amorphous SiO2/HfO2 with an oxide layer of 75% Ti and 25% Pb
functional: ML-r2SCAN
remark: a learned potential made the glass; this method failed a lab check; the HfO2 is largely crystalline
threshold voltage shift ΔV_th: -0.296 V

HgAl2Te3Se (P1, triclinic), (012) face
functional: ML-r²SCAN+rVV10
ionization potential (IP): 5.66 eV

H14C11S2O3 (P-1, triclinic)
functional: ML-r²SCAN, quasi-harmonic to first order
r2SCAN-calculated average linear thermal expansivity at room temperature: 25.0 ppm/°C

CdSe0.5625Te0.4375/In0.5Ga0.5Sb on GaSb(001)
functional: ML-HSE06 with spin–orbit coupling
remark: this method failed a lab check
VBM of CdSe0.5625Te0.4375 relative to In0.5Ga0.5Sb: -1.07 eV

La0.6Al0.4O1.09N0.27/4H-SiC interface
functional: ML-r²SCAN with hybrid band edges
remark: a learned potential made the glass; this method failed a lab check
conduction band offset (La0.6Al0.4O1.09N0.27 relative to 4H-SiC): 0.38 eV

W (Im-3m, cubic), single tellurium impurity atom
functional: ML-r2SCAN
solution energy referenced to the solute's elemental chemical potential: 3.34 eV

cubic BaF2 (110) on top of rhombohedral AlF3 (11-20), fit 2
functional: ML-r²SCAN+rVV10 with HSE06 band edges
VBM of BaF2 relative to AlF3: 2.50 eV

Ba6NiRh15 (P6/mmm, hexagonal), Ba_Rh + Rh_Ba antisite pair, charge: 0
functional: ML-r2SCAN
formation energy of a close antisite pair: 3.07 eV

Cu3Co (Fm-3m, cubic), Co_Cu + Cu_Co antisite pair, charge: 0
functional: ML-r2SCAN
formation energy of a close antisite pair: -0.11 eV

Zn2P4O12·8H2O (P-1, triclinic)
functional: ML-r2SCAN
hole mass: 9.2 m_0

amorphous As46La38Y16 oxide
functional: ML-HSE06
remark: a learned potential made the glass
estimated band gap including tail states: 5.01 eV

LaIn0.75Sc0.25O3/AgTaO3 interface, strained to BaZrO3 (001)
functional: an ML model of a dielectric-dependent hybrid with spin–orbit coupling
remark: this method failed a lab check
CBM of AgTaO3 relative to LaSc0.25In0.75O3: -1.62 eV

Sr5As2S2 (P21/c, monoclinic), (011) face
functional: ML-r²SCAN+rVV10
ionization potential (IP): 3.20 eV

tetragonal Ba4Sb2O (101) on top of hexagonal MoTe2 (0001)
functional: ML-r²SCAN+rVV10 with HSE06 band edges
VBM of Ba4Sb2O relative to MoTe2: 0.96 eV

Y2CO5 (Pnma, orthorhombic)
functional: ML-r2SCAN
formation enthalpy: -3.07 eV/atom

Al0.125Ga0.875As/Cd0.25Mg0.75S on GaAs(001)
functional: ML-HSE06 with spin–orbit coupling
remark: this method failed a lab check
VBM of Al0.125Ga0.875As relative to Cd0.25Mg0.75S: 2.17 eV

Mg8Ag (Cmcm, orthorhombic), (001) face
functional: ML-r2SCAN
surface energy per unit area: 0.72 J/m^2

orthorhombic Ag3PS4 (110) with a cubic Nb3Ge (100) overlayer
functional: ML-r²SCAN+rVV10
remark: this method failed a lab check
W_sep: 2.80 J/m^2

trigonal CaMg2N2 (0001) on top of rhombohedral RbLuS2 (10-11)
functional: ML-r²SCAN+rVV10 with HSE06 band edges
VBM of CaMg2N2 relative to RbLuS2: 2.23 eV

non-crystalline Zr28.3Hf3.4Ba2.4O65.9
functional: ML-r²SCAN+rVV10
remark: a learned potential made the glass
volumetric mass density: 5.85 g/cm³

non-crystalline Si24.8Al14.6O38.8N21.8
functional: ML-r²SCAN+rVV10
remark: a learned potential made the glass
ΔE_form: -2.28 eV/atom

non-crystalline Bi17.3Sn12.4Y7.9O62.5
functional: ML-r2SCAN
remark: a learned potential made the glass
zero-frequency dielectric constant: 20.3

Ho2Al3InNi3O12 (P4122, tetragonal)
functional: ML-HSE06
remark: 4f levels left out
estimated bandgap: 4.40 eV

NiMnO2(OH) (Cmc21, orthorhombic)
functional: ML-r²SCAN+U
bulk modulus B: 144 GPa

MgTe3PbC4Se3 (P-3m1, trigonal)
functional: ML-HSE06
estimated bandgap: 0.87 eV

SrMnRhGe2 (I-4m2)
functional: ML-r2SCAN
formation enthalpy: -0.65 eV/atom

Si31C33 (P3m1, trigonal), (0001) face, from the bulk band edges
functional: ML-r2SCAN
ionization potential (IP): 5.53 eV

Co16Al14SiB (Cmmm)
functional: ML-r2SCAN
modulus of elasticity in shear: 127 GPa

PdBi2 on a ZnO (10-10) substrate
functional: ML-r²SCAN with HSE06 band edges
remark: this method failed a lab check
electron Schottky barrier: 0.02 eV

Im-3m Nb(111) on Pm-3m BaMoO3(100)
functional: ML-r²SCAN+rVV10
remark: this method failed a lab check
W_sep: 3.10 J/m^2

non-crystalline Zr26.1Al8.7O65.2
functional: ML-r²SCAN+rVV10
remark: a learned potential made the glass
modulus of elasticity in tension: 143 GPa

TlScCr2O8 (P-3m1, trigonal)
functional: ML-r2SCAN
hole mass: 2.86 m_0